Output of a DFT surrogate for possibly hypothetical materials (not calculations)

When NdY₂Mn₃W₆O₂₄ [P4̄m2, tetragonal] is calculated with ML-DFT-HSE06 (remark: 4f levels left out), the predicted band gap is 1.52 eV.
When Yb₃Si₅/AlAs(110) is calculated with ML-DFT-r2SCAN, the interface energy is 0.22 J/m².
We ran ML-r2SCAN+rVV10 on non-crystalline Al₀.₅₁Si₀.₃Y₀.₁₉O₁.₃₇N₀.₁₈₇ (remark: a learned potential made the glass) and found that its density is 3.41 g/cm³.
We ran ML-r2SCAN+rVV10 on amorphous Ga28Mo13Se59 (remark: a learned potential made the glass) and found that its density is 4.96 g/cm³.
When Ge15H21Br3 [R3] is calculated with ML-r2SCAN+rVV10, the hole mass is 1.42 m_e.
We ran ML-DFT-r2SCAN on PdH/c-BN(001) and found that its interface energy is 3.13 J/m².
We ran ML-r2SCAN+rVV10 on CuCoSnS4 [Imma] (remark: without LO-TO splitting) and found that its highest zone-center phonon is 400 cm⁻¹.
We ran ML-r2SCAN+rVV10 on tetragonal CdSnAs₂(110) with a rhombohedral B(112̄0) overlayer (remark: this method failed a lab check) and found that its work of separation is 1.87 J/m².
We ran ML-HSEsol on RaMg7Ti12Si7O46 [P1] and found that its predicted band gap is 4.69 eV.
We ran ML-r2SCAN and r2SCAN+rVV10 on Rb₂BaNpS₄ [P2/m, monoclinic] and found that its static dielectric constant is 10.9.
We ran ML-HSE06 with spin–orbit coupling on InP/In0.625Ga0.375As0.4375P0.5625 on AlP0.3125Sb0.6875(001) (remark: this method failed a lab check) and found that its electron barrier from the first layer into the second is -0.12 eV.
When MoS7F48 [Im-3m] is calculated with ML-DFT-r2SCAN, the formation energy is -1.97 eV per atom.
When Er₈CSi₆ [Fm3̄m, cubic] is calculated with ML-r2SCAN, quasi-harmonic to first order, the mean linear thermal expansion at 300 K by r2SCAN is 8.9 10⁻⁶/K.
When anti-K2NiF4-type Ca₄P₂O(001) deposited on tetragonal CuGaS₂(101), fit 2 is calculated with ML-r2SCAN+rVV10 with HSE06 band edges, the valence offset (film less substrate) is 0.52 eV.
When Ca4TiMn7O19 [P21] (at 300 K) is calculated with ML-r2SCAN+U, the isotopically pure lattice thermal conductivity is 6.4 W/(m K).
We ran ML-DFT-HSE06 on Li_Mg in antifluorite dimagnesium silicide (remark: further charges may be stable) and found that its transition level above valence band (0/-1) is 0.02 eV.
When a dilute Sb impurity in fcc elemental silver is calculated with ML-DFT-r2SCAN, the heat of solution from its element is 0.23 eV.
When R-3m Ti5Al2C3(0001) on Pnma YCuS2(001) is calculated with ML-r2SCAN+rVV10 (remark: this method failed a lab check), the work of separation is 2.49 J/m².
When the interface of In₀.₅₆₂₅Ga₀.₄₃₇₅As₀.₁₂₅Sb₀.₈₇₅ with In₀.₆₈₇₅Al₀.₂₅Ga₀.₀₆₂₅P₀.₃₇₅Sb₀.₆₂₅, strained to InP₀.₈₇₅Sb₀.₁₂₅ (001) is calculated with ML-HSE06 with spin–orbit coupling (remark: this method failed a lab check), the electron barrier from the first layer into the second is 0.13 eV.
When a dilute P impurity in titanium (Ti) [P6₃/mmc, hexagonal] is calculated with ML-DFT-r2SCAN, the heat of solution from its element is -1.82 eV.
When cubic perovskite SrMnO₃(100) with a hexagonal Re(0001) overlayer is calculated with ML-r2SCAN+rVV10 (remark: this method failed a lab check), the work of separation is 3.76 J/m².
We ran ML-r2SCAN+rVV10 on (NH₄)₂HSbO₄ [P2₁/c, monoclinic] and found that its hole mass is 14.4 m_e.
We ran ML-r2SCAN, from the Fermi surface on Al₄Co₃Ni₆Ag₈ [Pmna, orthorhombic] and found that its mean plasma frequency is 3.97 eV.
We ran ML-DFT-r2SCAN on the (110) ZnMnScTe₄ surface [Imma, orthorhombic] and found that its surface energy is 0.37 J/m².
We ran ML-r2SCAN+rVV10 with HSE06 band edges on Vac_Al in AlAgBi₂Se₄S [P1̄, triclinic] (remark: further charges may be stable) and found that its transition level above valence band (0/-1) is 0.28 eV.
When Vac_Si in K₂ThSi₃O₉ [P6₃/m, hexagonal] (at the defect's most favorable μ limit) is calculated with ML-r2SCAN with HSE06 band edges (remark: further charges may be stable), the formation energy with Fermi level in mid gap is 4.78 eV.
When N_Se in Cu₂SiSe₃ [Cc, monoclinic] is calculated with ML-r2SCAN with HSE06 band edges (remark: further charges may be stable), the transition level above valence band (0/-1) is 0.04 eV.
When Ba₄PbSe₅ [Cmmm, orthorhombic] is calculated with ML-r2SCAN+rVV10, the shear modulus is 22.8 GPa.
When BaRuRhP2 [I-4m2] is calculated with ML-DFT-r2SCAN, the bulk modulus is 98 GPa.
We ran ML-r2SCAN+U on Li2UCr6As3O23 [P63mc] and found that its shear modulus is 81 GPa.
We ran ML-DFT-r2SCAN on W3Sb2O14 [P-1] and found that its bulk modulus is 80 GPa.
When Sc₂VB₆ [P6/mmm, hexagonal] is calculated with ML-DFT-r2SCAN, the phonon-limited resistivity at 300 K is 13.2 μΩ cm.